Yb$_{3}$Ce$_{3}$MnFeSe$_{13}$ (space group Ibam) / ML-r2SCAN+rVV10 / K$_{0}$ 63 GPa
CuAsO3 (space group P1) / ML-r2SCAN meta-GGA / predicted bandgap energy 0.39 eV
TiPtGe(100) with a ZrTe$_{2}$(0001) overlayer / ML-r2SCAN+rVV10 with HSE06 band edges (remark: this method failed a lab check) / Schottky barrier Φ$_{n}$ 1.02 eV
Sc3Os on amorphous HfO2 / ML-r2SCAN meta-GGA (remark: a learned potential made the glass) / work per unit area to separate the interface without relaxation 3.66 J/m²